Estimated by a model fitted to DFT

At the ML-predicted r²SCAN+rVV10 level, cubic Ta(110) deposited on cubic K3OI(100) (remark: this method failed a lab check: work of separation) shows a work of separation of 1.85 J/m2.